Within ML-r²SCAN, Rb2TlInO4 (P2/m) is found to have an E_f of -1.43 eV atom⁻¹.
Within ML-r2SCAN+rVV10, Li5YS4 (C2/m, No. 12) is found to have an E_f of -1.74 eV atom⁻¹.
CuBC4N4 (F-43m) was studied in ML-r²SCAN, where its electron band mass equals 3.2 mₑ.
The (0001) surface of RbCo2S3 (R-3m) was studied in ML-r2SCAN+rVV10, where its ionization potential (IP) equals 1.76 eV.